| Crystal | Symmetry | Case | Theory | Remark | Result |
|---|---|---|---|---|---|
| VAu3 (210) surface | Pm-3m | - | ML-DFT (r2SCAN) | - | work function φ 4.67 eV |
| K2CuAs | Cmcm | - | ML-r²SCAN+rVV10 | - | modulus of rigidity 12.1 GPa |
| ordered Mg2.5Zn0.5Au2 | P4/nbm | - | ML-DFT (r2SCAN) | - | modulus of rigidity 29.2 GPa |
| Na(110) on Li2SiO3(100) (lithium metasilicate structure) | - | - | ML-r²SCAN+rVV10 | this method failed a lab check | work of separation (WoS) 0.26 J/m2 |
| Sr3Ga2Ge4O14 | C2 | - | ML-r²SCAN+U | - | mh 6.8 mₑ |
| CoSi2 on c-BN(001) | - | - | ML-r²SCAN with HSE06 band edges | this method failed a lab check | n-type SBH 3.12 eV |
| In0.625Al0.25Ga0.125P/InSb0.5625P0.4375 heterojunction, (001) orientation, at the in-plane lattice constant of GaAs | - | - | ML-HSE06+SOC | this method failed a lab check | valence band offset (In0.625Al0.25Ga0.125P relative to InSb0.5625P0.4375) -1.32 eV |
| SrMg2As2(0001)/SrBiO3(10-1) interface | - | - | ML-r²SCAN+rVV10 with HSE06 band edges | - | valence band offset (SrMg2As2 relative to SrBiO3) 0.43 eV |
| HfSi on c-BN(001) | - | - | ML-r²SCAN with HSE06 band edges | this method failed a lab check | n-type SBH 3.26 eV |
| CrPO4 | Imma | vacancy-mediated Cr self-diffusion, ion charge: 2, path: the easiest | ML-HSE06 on a learned potential's paths | - | barrier height for migration 2.83 eV |
| non-crystalline Y31.2Mg12.1O52.1N4.5 | - | - | ML-r²SCAN+rVV10 | a learned potential made the glass | mass density (ρ) 4.66 g/cc |
| vanadium(110)/rock salt-structured sodium fluoride (110) | - | - | ML-r²SCAN+rVV10 with HSE06 band edges | - | n-type SBH 1.80 eV |
| La6AuIn | I4/mmm | - | ML-PBEsol+SOC | - | ρ(300 K) 114 micro-ohm cm |
| gallium antimonide/In0.1875Al0.625Ga0.1875As0.25Sb0.75 heterojunction, (001) orientation, at the in-plane lattice constant of InAs | - | - | ML-HSE06+SOC | this method failed a lab check | conduction band offset (In0.1875Al0.625Ga0.1875As0.25Sb0.75 relative to GaSb) 0.29 eV |
| CdSe/In0.875Ga0.125As on ZnTe(001) | - | - | ML-HSE06+SOC | this method failed a lab check | conduction band offset (In0.875Ga0.125As relative to CdSe) -0.27 eV |
| MoNi4 on AlGaAs2(110) | - | - | ML-DFT (r2SCAN) | - | interfacial energy 0.85 J/m2 |
| ML MoSSe (S side down) in contact with vanadium disulfide | - | - | ML-r²SCAN+rVV10 | - | work of adhesion W_adh for rigid separation 0.34 J/m2 |
| Fr2CdP5 | P4/mmm | - | ML-DFT (r2SCAN) | - | formation energy per atom -0.33 eV atom⁻¹ |
| Cu3Pd13 | Amm2 | (131) surface | an ML model of the study of adsorption in HSE06+D4 (starting from r²SCAN's structures) | - | ΔE_ads of H (HSE06-D4) -0.82 eV |
| Y7Zr2Ag14Sn7S31 | R3m | - | ML-hybrid DFT (HSE06) | - | estimated electronic band gap 0.00 eV |
| Al0.6875Ga0.3125As0.4375P0.1875Sb0.375/zinc selenide heterojunction, (001) orientation, at the in-plane lattice constant of GaAs | - | - | ML-HSE06+SOC | this method failed a lab check | valence band offset (Al0.6875Ga0.3125As0.4375P0.1875Sb0.375 relative to ZnSe) 1.20 eV |
| In7P10 | Fdd2 | - | ML-DFT (r2SCAN) | without LO-TO splitting | ω_max(Γ) 420 cm⁻¹ |
| silver(111) on top of KErS2(10-14) | - | - | ML-r²SCAN+rVV10 with HSE06 band edges | this method failed a lab check; 4f levels left out | n-type SBH 0.91 eV |
| Rb3Ac3TeS8 | R-3m | - | ML-DFT (r2SCAN) | - | mh 2.23 mₑ |